Values estimated by a neural network for real and hypothetical materials (not first-principles results)

formula	symmetry	method	result
Sc18In15Fe6Pt2Au3	P3m1	ML-r2SCAN	plasma energy 1.65 eV
Ti₆Rh₁₇Ir₇	Fm-3m	ML-r²SCAN, from the Fermi surface	mean plasma frequency 4.10 eV